Estimated by a model fitted to DFT

| compound | symmetry | system | theory | result |
|---|---|---|---|---|
| quartz (SiO2) | P3_221 | P–K complex (P_O–K_i) | estimated hybrid DFT (HSE06) | binding energy (positive if they attract) (P_O(0) + K_i(+1) → P_O–K_i(+1)) 0.4 eV |
| 4H-SiC | P6_3mc | Ag–B complex (AgSi–BSi) | ML-hybrid DFT (HSE06) | binding energy (positive if they attract) (Ag_Si(-3) + B_Si(-1) → Ag_Si–B_Si(-4)) -1.06 eV |
| α-Al2O3 | R-3c | Hf on Al's site next to Li on Al's site | ML-estimated hybrid DFT (HSE06) | binding energy (positive if they attract) (Hf_Al(+1) + Li_Al(+1) → Hf_Al–Li_Al(+2)) 0.08 eV |
| monoclinic ZrO2 | P2_1/c | Na–Na complex (Na_i–Na_i) | ML-hybrid DFT (HSE06) | binding energy (positive if they attract) (Fermi level at the host's own trapped hole's level) -0.04 eV |
| GaN | - | As–Y complex (AsN–YGa) | ML-estimated hybrid DFT (HSE06) | binding energy (positive if they attract) (Fermi level at mid-gap) -0.37 eV |
| cubic In2O3 | - | Si–Li complex (Si_In–Li_i) | ML-hybrid DFT (HSE06) | binding energy (positive if they attract) (Fermi level at the conduction band's bottom) 0.1 eV |
| monoclinic Ga2O3 | - | Ca–W complex (CaGa–WGa) | ML-estimated hybrid DFT (HSE06) | binding energy (positive if they attract) (between neutral defects) 3.29 eV |
| InP | - | Be–Ga complex (BeIn–GaP) | surrogate hybrid DFT (HSE06) | binding energy (positive if they attract) (Be_In(-1) + Ga_P(+4) → Be_In–Ga_P(+3)) 1.99 eV |
| monoclinic HfO2 | P21/c | Li on Hf's site next to Sc on Hf's site | ML-estimated hybrid DFT (HSE06) | binding energy (positive if they attract) (Li_Hf(+1) + Sc_Hf(0) → Li_Hf–Sc_Hf(+1)) 0.77 eV |
| molybdenite (MoS2) | P6_3/mmc | P–Sr complex (PS–SrMo) | ML-hybrid DFT (HSE06) | binding energy (positive if they attract) (P_S(-1) + Sr_Mo(-1) → P_S–Sr_Mo(-2)) -0.07 eV |
| Si | - | pair made of Cl at an interstitial site and vanadium at an interstitial site | ML-hybrid DFT (HSE06) | binding energy (positive if they attract) (between neutral defects) 1.41 eV |
| beta-Si3N4 | - | Li–Sn complex (LiSi–SnSi) | ML-predicted hybrid DFT (HSE06) | binding energy (positive if they attract) (Fermi level at mid-gap) 0.1 eV |
| cubic CaF2 | - | Be–Li complex (Be_Ca–Li_i) | ML-hybrid DFT (HSE06) | binding energy (positive if they attract) (between neutral defects) 1.82 eV |
| wurtzite AlN | P63mc | Y on Al's site next to interstitial C | surrogate hybrid DFT (HSE06) | binding energy (positive if they attract) (Y_Al(0) + C_i(+1) → Y_Al–C_i(+1)) 0.48 eV |
| C | Fd-3m | B on C's site next to interstitial H | surrogate hybrid DFT (HSE06) | binding energy (positive if they attract) (B_C(-1) + H_i(-1) → B_C–H_i(-2)) -1.33 eV |
| GaSb | - | C–Ca complex (CSb–CaGa) | ML-hybrid DFT (HSE06) | binding energy (positive if they attract) (C_Sb(-1) + Ca_Ga(-1) → C_Sb–Ca_Ga(-2)) 0.31 eV |